ML estimates for real and hypothetical materials (not simulated directly).

ML-HSE06 + SOC gives Al0.3125Ga0.6875As0.375Sb0.625/Al0.5625Ga0.4375Sb on AlAs(001) (remark: this method failed a lab check) a hole barrier from the first layer into the second of -0.24 eV. ML-r²SCAN+rVV10 gives melt-quenched amorphous 76.3ZnO-16.1GeO2-7.5Ga2O3 (mol%) (remark: a learned potential made the glass) a formation energy of -1.67 eV/atom. ML-r²SCAN with HSE06 band edges gives Ba_{Ca} in monoclinic ordered Ba0.5Sr0.25Ca0.25O in P2/m, No. 10 (remark: further charges may be stable) a transition level above valence band (+1/0) of 0.27 eV. ML-DFT-HSE06 gives the (001) face of α-manganese(II) sulfate (from the bulk band edges) an ionization energy of 6.54 eV. ML-DFT-r2SCAN predicts that Nb2VIn in P4/mmm has a plasma frequency of 3.30 eV. ML-r²SCAN with HSE06's shift predicts that melt-quenched amorphous La0.96Zr0.04O1.087N0.289 (remark: a learned potential made the glass; this method failed a lab check) has a predicted Tauc gap of 3.02 eV. ML-r²SCAN+rVV10 with HSE06 band edges predicts that vanadium(110)/ZrO2-terminated barium zirconate (001) (cubic perovskite structure) has an electron barrier of 0.71 eV. ML-r²SCAN+rVV10 predicts that amorphous Ti51Mg22Hf15Ga12 oxide (remark: a learned potential made the glass) has a Young's modulus of 127 GPa.